Formula & Space group & Functional & Second-order elastic constant C33 [GPa] \\
\hline
VLiRb2Te4 & Fddd, #70 & ML-r2SCAN+rVV10 & 24 \\
TiCr2ZnO6 & R3, #146 & ML-r2SCAN+U & 297 \\
Tl2ZnSc3 & P4/mmm, #123 & ML-r2SCAN meta-GGA & 98 \\
Sn2Co7Mg3Y10Gd3 & Cmcm, #63 & ML-r2SCAN meta-GGA & 96 \\
La4Mg3Sc6Ge3Rh3 & Pnma & ML-r2SCAN meta-GGA & 106 \\
CuYSrSi3 & Fmmm, #69 & ML-r2SCAN meta-GGA & 196 \\
CaRh2Ga5 & Immm & ML-r2SCAN meta-GGA & 118 \\
Mg5Ta & Cmmm, #65 & ML-r2SCAN meta-GGA & 81 \\
In2VO8P & P-1, #2 & ML-r2SCAN meta-GGA & 193 \\
Sn4ScLa & P6/mmm, #191 & ML-r2SCAN meta-GGA & 82 \\
Ba2SiSe4 & P2_1/m, #11 & ML-r2SCAN+rVV10 & 61 \\
Al15ReC8 & P3m1, #156 & ML-r2SCAN meta-GGA & 300 \\
Ti4Sb15Pd24Au5 & C2, #5 & ML-r2SCAN meta-GGA & 174 \\
Au(Mg2)4 & R-3m & ML-r2SCAN+rVV10 & 93 \\
BiYSe3 & R3m, #160 & ML-r2SCAN+rVV10 & 41 \\
IrPd4Nb & Cmmm, #65 & ML-r2SCAN meta-GGA & 318 \\
Fr2BiCl3F2 & P-1 & ML-r2SCAN+rVV10 & 35 \\
ordered Ba0.5Ca0.5CuAu & P-3m1, #164 & ML-r2SCAN meta-GGA & 66 \\
Zn3RhMg & P2_1/m, #11 & ML-r2SCAN meta-GGA & 160 \\
SrBa2Si6Se12N2 & P-3, #147 & ML-r2SCAN meta-GGA & 58 \\
W2Pd4Mo7Sn & R-3m, #166 & ML-r2SCAN meta-GGA & 382 \\
BaTaGeIr2 & I-4m2, #119 & ML-r2SCAN meta-GGA & 155 \\
Hf2Ba3Se7 & I4/mmm, #139 & ML-r2SCAN+rVV10 & 108 \\
AlZn3Ag6 & P2_1/m, #11 & ML-r2SCAN meta-GGA & 159 \\
Sn4YTe2 & P-3m1, #164 & ML-r2SCAN meta-GGA & 40 \\
ordered TiAl2.5Ga1.5Rh3Au8 & P-6m2, #187 & ML-r2SCAN meta-GGA & 223 \\
FeGa3Nb4Pa3BP2 & P3m1, #156 & ML-r2SCAN meta-GGA & 241 \\
BiCrAl2O8 & Cmmm, #65 & ML-r2SCAN+U & 436 \\
MgVLa2C & P4/mmm, #123 & ML-r2SCAN meta-GGA & 185 \\
NaLuTe2 & R-3m & ML-r2SCAN meta-GGA & 58 \\
V4Hf2O & P21/m & ML-r2SCAN meta-GGA & 236 \\
Bi31GdO16Se32 & P4mm, #99 & ML-r2SCAN+rVV10 & 70 \\